(110)-oriented Rb2CuVO4 surface (F-43m); ML-r2SCAN+rVV10; IP: 4.1 eV
SrNdAl3O7 (P21), (10-1) surface; ML-r²SCAN (remark: 4f levels left out); IP: 6.0 eV
(001)-oriented LiCd2InSe4 surface (Cm); ML-r²SCAN; IP: 5.6 eV
Sr3TaAs3O (Pnma), (001) surface; ML-r²SCAN; IP: 3.9 eV
(130)-oriented La2MgZnS5 surface (Cmc21); ML-r²SCAN; IP: 5.4 eV
(101)-oriented BaBi2O4 surface (C2/m); ML-r2SCAN+U; IP: 4.9 eV
(100)-oriented MgCo4PbO4 surface (Pca21); ML-r²SCAN; IP: 4.0 eV
(0001)-oriented Ca3SbN surface (P63/mmc); ML-r2SCAN+rVV10; IP: 3.3 eV
(11-20)-oriented LaSbSiO6 surface (P-31c); ML-r²SCAN; IP: 6.8 eV
(112)-oriented Y2CuO4 surface (I4/mmm); ML-r2SCAN+U+rVV10; IP: 5.9 eV
(10-14)-oriented PtSi64 surface (R-3m); ML-r2SCAN+rVV10; IP: 4.9 eV
(112)-oriented Sr4GaTaO8 surface (P-1); ML-r²SCAN; IP: 4.5 eV
(001)-oriented CsAl5Sb4Te2 surface (I-4m2); ML-r2SCAN+rVV10; IP: 1.7 eV
(110)-oriented CsAgO surface (I4/mmm); ML-r2SCAN+rVV10; IP: 3.2 eV
(221)-oriented ordered Cs0.25Rb0.75BaZrNbO6 surface (P-43m); ML-r²SCAN; IP: 5.3 eV
(100)-oriented LiScCoSb surface (F-43m); ML-r2SCAN+rVV10; IP: 3.0 eV
(10-10)-oriented Ga9Sb7Se9 surface (P3m1); ML-r2SCAN+rVV10; IP: 5.1 eV
CaMg4O5 (P-1), (110) surface; ML-r2SCAN+U; IP: 4.9 eV
(102)-oriented LiZn2AlS4 surface (I-42m); ML-r2SCAN+rVV10; IP: 6.3 eV
(010)-oriented Ca2HgAs2 surface (Cmc21); ML-r2SCAN+rVV10; IP: 3.8 eV
(20-21)-oriented Y3AsTe3 surface (P63/m); ML-r²SCAN; IP: 4.9 eV
(100)-oriented MgAl2SiN4 surface (Cmc21); ML-r²SCAN; IP: 5.1 eV
(041)-oriented Cs2GdZnFeTe5 surface (Cmcm); ML-r2SCAN+rVV10; IP: 4.4 eV
(10-1)-oriented BeO2 surface (C2/c); ML-r²SCAN; IP: 7.2 eV